Output of a DFT surrogate for known or invented materials (not first-principles results):

K7RbScAl3Co2O12 [C2/m] | ML-r²SCAN+U | C66: 33.3 GPa
Pd8Se7S [P42/mmc] | ML-r²SCAN | C44: 13.9 GPa
CsBe2H5 [C2], at 300 K | ML-r²SCAN | Cv-weighted anharmonic phonon linewidth as % of frequency: 4.80
RuCu5 [Cmmm] | ML-r²SCAN | DOS(EF): 0.531 per eV per atom
Pd2SnCrO8 [Cmmm] | ML-r²SCAN | spin polarization of the current: 97 %
Cs2TlEuI6 [P4mm] | ML-r²SCAN+U | energy width of the spin-wave spectrum: 1.77 meV
BaMgAgGa2 [Imm2] | ML-r²SCAN | ε2^inter(0.5 eV): 37.8
La3Ga3AlGe2 [P-62m] | ML-r²SCAN | mean atomic volume: 23.2 A^3/atom
Se8Cr7O28(NO4) [I222] | ML-HSEsol | saturation magnetisation μ_0M_s: 0.151 T
GaSb3F18 [P-3] | ML-r²SCAN+rVV10 | electron effective mass along c: 0.76 m₀
a-LaNH (atomic ratio La:N:H = 43:23:34, ρ = 2.139 g/cm³) | ML-r²SCAN with HSE06's shift (remark: a learned potential made the glass; this method failed a lab check) | refractive index n at λ = 633 nm: 2.445
Ag40Au15Cd [P1] | ML-GGA-PBEsol | mean atomic volume: 17.0 A^3/atom
Y3Pt5Bi5 [R3m] | ML-r²SCAN+rVV10 | ε2^inter(0.5 eV): 51
HfNb2C3 [P-3m1] | ML-r²SCAN | cohesive energy per atom: 7.79 eV atom⁻¹
C16H12CdS5 [P2/c] | ML-r²SCAN + SOC | energy separation of the spin-split valence bands: 0.00 meV
ZrCoSn [P-62m] | ML-r²SCAN | abs. cross section per particle volume (small sphere in water, 700–1350 nm): 2.68 μm²/μm³